Machine-learning estimates, not calculations

| crystal | method | remark | work of separation [J/m²] |
|---|---|---|---|
| I4/mmm TiH2(101) on P63/mmc V2AlC(10-10) | ML-estimated r2SCAN+rVV10 | - | 1.9 |
| Sb(0001) on Ti-ended Ti2SC(0001) (211 MAX structure) | ML-estimated r2SCAN+rVV10 | this method has passed no lab check, and failed one on pairs that react | 2.32 |
| Ti(0001)/Ag3Sn(100) interface | ML-estimated r2SCAN+rVV10 | - | 3.24 |
| TaN(11-20) (P-62m)/Na(110) interface | ML-estimated r2SCAN+rVV10 | - | 1.35 |
| Pnnm CrB4(001) on Pcca BiGaO3(010) | ML-estimated r2SCAN+rVV10 | this method failed a lab check: work of separation | 0.96 |
| Ru(10-10)/Pd3S(111) interface | ML-estimated r2SCAN+rVV10 | - | 3.8 |
| ThN(111)/YB12(111) interface | ML-estimated r2SCAN+rVV10 | - | 4.93 |
| BaZrN2(001)/BiS2(10-1) interface | ML-estimated r2SCAN+rVV10 | - | 1.18 |
| Pt3Si(10-1)/Pa(101) interface | ML-estimated r2SCAN+rVV10 | - | 5 |
| P4mm BaTiO3(110) on P4mm PbTiO3(100) | ML-estimated r2SCAN+rVV10 | - | 1.58 |
| Zr(0001)/TiO2-terminated BaTiO3(001) (cubic perovskite structure) stack | ML-estimated r2SCAN+rVV10 | this method failed a lab check: a work of adhesion's change between two substrates | 3.29 |
| ZrGe(001)/In(110) interface | ML-estimated r2SCAN+rVV10 | - | 1.47 |
| Ta2C(10-10)/In(101) interface | ML-estimated r2SCAN+rVV10 | - | 3 |
| Pt2Ge3(001)/Nb3B4(001) interface | ML-estimated r2SCAN+rVV10 | - | 3.62 |
| Fd-3m TiW(100) [bcc (100)] on Fddd BaAu2P4(001) | ML-estimated r2SCAN+rVV10 | this method failed a lab check: work of separation | 4.26 |
| Ta2O5(100)/AlN(11-20) interface | ML-estimated r2SCAN+rVV10 | - | 2.77 |
| TaNi2(001)/Na(100) interface | ML-estimated r2SCAN+rVV10 | - | 1.82 |
| δ-NbN(100)/NdSb(100) interface | ML-estimated r2SCAN+rVV10 | - | 1.47 |
| MoP(0001)/LaGaO3(110) interface | ML-estimated r2SCAN+rVV10 | this method failed a lab check: work of separation | 1.9 |
| Bi(0001)/La2O2Te(102) interface | ML-estimated r2SCAN+rVV10 | this method failed a lab check: work of separation | 0.35 |
| BaNb7O9(001)/CdO(100) interface | ML-estimated r2SCAN+rVV10 | this method failed a lab check: work of separation | 1.46 |
| TmAu(110)/cubic PbTiO3(110) interface | ML-estimated r2SCAN+rVV10 | this method failed a lab check: work of separation | 2.34 |
| ZnGa2O4(111)/LiNbO2(0001) interface | ML-estimated r2SCAN+rVV10 | - | 2.91 |
| LaPb3(110)/TiB2(10-11) interface | ML-estimated r2SCAN+rVV10 | - | 1.84 |
| C2/c Ta6S(100) on Pbcm TlF(100) | ML-estimated r2SCAN+rVV10 | this method failed a lab check: work of separation | 0.72 |
| Pm-3m Ti3AlC(110) on Fm-3m Au(111) | ML-estimated r2SCAN+rVV10 | - | 4.23 |
| Zr(0001)/AlP(110) interface | ML-estimated r2SCAN+rVV10 | this method failed a lab check: work of separation | 2.56 |
| WSi2(001)/Ti2InN(0001) interface | ML-estimated r2SCAN+rVV10 | - | 4.78 |
| P4/nmm AgLaOS(001) on Pnma BiCuS2(001) | ML-estimated r2SCAN+rVV10 | - | 0.85 |
| Cr(110) on LaAlO3(10−14) (rhombohedral perovskite structure) | ML-estimated r2SCAN+rVV10 | this method failed a lab check: a work of adhesion's change between two substrates | 1.93 |
| Tl(0001)/TiO2(101) (rutile structure) stack | ML-estimated r2SCAN+rVV10 | this method failed a lab check: a work of adhesion's change between two substrates | 0.56 |
| TlBiS2(01-12)/B(10-11) interface | ML-estimated r2SCAN+rVV10 | - | 2.12 |